# Values estimated by a neural network for possibly hypothetical materials (not simulated directly)

When BaCaO₁₂P₄ in P2₁/c is calculated with ML-r²SCAN (remark: without LO-TO splitting), the top zone-centre optical mode is 1315 cm-1.
We ran ML-r²SCAN+rVV10 with HSE06 band edges on the NiAl(110)–lithium niobate-type LiTaO₃(101̄0) interface and found that its electron injection barrier is 1.10 eV.
We ran ML-r²SCAN with HSE06 band edges on WC on AlN(10-10) (remark: this method failed a lab check) and found that its electron injection barrier is 2.74 eV.
When V_N in C₆H₁₂PN₃ in R3m is calculated with ML-DD-RSH-CAM (remark: further charges may be stable), the (1+/0) CTL above the VBM is 2.32 eV.